| compound | symmetry | functional | effective mass of the hole polaron [m0] |
|---|---|---|---|
| KBiSbMo2PO12 | P4/nmm | ML-r2SCAN | 7.8 |
| vanadyl hydroxide | C2/c | ML-r²SCAN+U | 8.3 |
| RbTbS2 | R-3m | ML-r2SCAN | 1.36 |
| CsNa2VS4 | I-42m | ML-r2SCAN | 3.69 |